Output of a DFT surrogate (not calculations)

Compound; Space group; Case; Functional; Remark; Result
Ba₁₆N₄OsPd; C2/m, #12; -; ML-r²SCAN, quasi-harmonic to first order; -; mean linear thermal expansion coefficient at room temperature from r2SCAN 17 ppm/K
ordered Cd₀.₅Zn₀.₅S; P2₁2₁2, #18; -; ML-r²SCAN+rVV10; -; me* 0.19 mₑ
Ag₃Sb₄Sc₃; I-43d, #220; Sb-site Ge (Ge_Sb); ML-r²SCAN+rVV10 with HSE06 band edges; further charges may be stable; charge-state transition level (0/-) referenced to the VBM 0.0 eV
Ag₂Mg₄O₁₄Sr₉; C2/m, #12; -; ML-r2SCAN; -; electronic contribution to the dielectric constant from r2SCAN 3.8